Learned estimates of DFT results for real and hypothetical materials (not first-principles results)

Within ML-DFT (r2SCAN), Mn2SnO4 [#127] (evaluated at temperature T = 300 K) is found to have a median τ of heat-carrying phonons of 25 ps. Within ML-DFT (r2SCAN), Ca4Ga6O12S [#217] is found to have a maximum thickness-shear-mode (TSM) coupling coefficient k² of 7 %. Within ML-r2SCAN+rVV10, Ba2GeTe2AsS3 [#2] is found to have a calculated density of 4.6 g/cm³. La4PtIrPd2 [#187] was studied in ML-r2SCAN+rVV10, where its Young's modulus of elasticity equals 64 GPa. Within ML-r2SCAN+rVV10 with HSE06 band edges, tetragonal Ti5Te4(110) deposited on monoclinic Zn2V2O7(111) (remark: this method failed a lab check) is found to have a barrier height ΦBp of 3.1 eV. Cu2HfSn [Pmmn] was studied in ML-DFT (r2SCAN), where its resistivity scaling figure of merit ρλ for the best axis equals 19 ×10⁻¹⁶ Ω m². Mg2BiVO6 [Cmc21] was studied in ML-DFT (r2SCAN), where its maximum thickness-shear-mode (TSM) coupling coefficient k² equals 2 %. Within ML-DFT (r2SCAN), Li2SrO2 [Pbcn] is found to have a total IR intensity of 2600 km/mol.